# Estimates from a network trained on simulations for possibly hypothetical materials (not first-principles results)

ML-r2SCAN meta-GGA run on Cd2BeO3 (space group P-421m), (110) surface finished: ionization potential = 5.8 eV
ML-r2SCAN meta-GGA run on orthorhombic Y₂CuSi₃ (space group No. 44) finished: bulk modulus = 104 GPa
ML-r2SCAN meta-GGA run on rhombohedral RaMg₈Ca₁₈O₂₇ (space group No. 166) finished: bulk modulus = 120 GPa
ML-r2SCAN meta-GGA run on monoclinic La₃Ru₂Mn₃ (space group No. 12), neutral vacancy on the Ru sublattice (V_Ru), μ_Ru at the Ru-rich limit finished: formation energy = 1.1 eV